ML estimates for real and hypothetical materials.

ML-r2SCAN+rVV10 predicts that the (010) surface of Bi2O2Se (Pnnm) has an ionization energy of 5.59 eV. ML-r2SCAN+U gives the (201) surface plane of magnesium zinc sulfide (Mg5ZnS6) (C2/m, monoclinic) an ionization energy of 5.84 eV. ML-r2SCAN meta-GGA predicts that the (-111) surface plane of strontium zinc cadmium nitride (SrZnCdN2) (P-1, triclinic) has an ionization energy of 3.43 eV. ML-r2SCAN+rVV10 predicts that the (100) Os5As4S6 surface (P21/c, monoclinic) has an ionization energy of 5.12 eV. ML-r2SCAN+rVV10 gives the (11-20) surface plane of strontium indium tin hydride (SrInSnH) (P3m1, trigonal) an ionization energy of 4.10 eV. ML-r2SCAN meta-GGA gives the (11-20) surface of BiMgSiF9 (R3c) an ionization energy of 9.28 eV. ML-r2SCAN meta-GGA gives the (001) surface of WN2O7 (P21) an ionization energy of 8.12 eV. ML-r2SCAN+rVV10 predicts that the (001) surface of Sr2MgTi3O9 (P4/mmm) has an ionization energy of 5.63 eV.